Surrogate-model predictions

ML-predicted r²SCAN+rVV10 predicts that a ThTe (111)/CoSn2 (100) junction has a work of separation W_sep of 2.64 J m⁻².

ML-predicted r²SCAN+rVV10 predicts that an Ir2P (110)/Ti8Se3 (001) junction has a work of separation W_sep of 3.91 J m⁻².

ML-predicted r²SCAN+rVV10 gives a Pd7Se2 (001)/A15 W (100) junction a work of separation W_sep of 4.38 J m⁻².

ML-predicted r²SCAN+rVV10 predicts that P4/mmm CuAu(110) on P6/mmm YGa2(10-11) has a work of separation W_sep of 2.69 J m⁻².

ML-predicted r²SCAN+rVV10 gives a cubic CuI (111)B/AlSb (111)B junction a work of separation W_sep of 0.51 J m⁻².

ML-predicted r²SCAN+rVV10 gives Fm-3m Al(110) on P-42m AgIn5Se8(001) (remark: this method failed a lab check: work of separation) a work of separation W_sep of 0.73 J m⁻².

ML-predicted r²SCAN+rVV10 gives a Ca2Si (100)/LuPO4 (110) junction a work of separation W_sep of 0.69 J m⁻².

ML-predicted r²SCAN+rVV10 gives Fm-3m Co(100) on Pa-3 FeS2(100) (remark: this method failed a lab check: work of separation) a work of separation W_sep of 2.52 J m⁻².

ML-predicted r²SCAN+rVV10 gives a WC (10-10)/V2AlC (0001) junction a work of separation W_sep of 6.43 J m⁻².

ML-predicted r²SCAN+rVV10 predicts that an IrGe (011)/La3TaO7 (001) junction (remark: this method failed a lab check: work of separation) has a work of separation W_sep of 1.75 J m⁻².

ML-predicted r²SCAN+rVV10 gives Fd-3m LaRu2(100) on F-43m ScNiBi(100) (remark: this method failed a lab check: work of separation) a work of separation W_sep of 2.51 J m⁻².

ML-predicted r²SCAN+rVV10 predicts that P63/mmc Hf(0001) on P63/mmc BaNiO3(10-10) (remark: this method failed a lab check: work of separation) has a work of separation W_sep of 4.98 J m⁻².

ML-predicted r²SCAN+rVV10 predicts that Fm-3m TaN(100) on R-3m Sb(0001) has a work of separation W_sep of 1.15 J m⁻².

ML-predicted r²SCAN+rVV10 gives Sc (0001) deposited on scheelite-type SrMoO4 (001) (remark: this method failed a lab check: a work of adhesion's change between two substrates) a work of separation W_sep of 2.73 J m⁻².

ML-predicted r²SCAN+rVV10 predicts that a monoclinic MoO2 (10-1)/Mo2B (101) junction has a work of separation W_sep of 2.93 J m⁻².

ML-predicted r²SCAN+rVV10 predicts that a Ra (100)/Hf3Ge (110) junction has a work of separation W_sep of 1.44 J m⁻².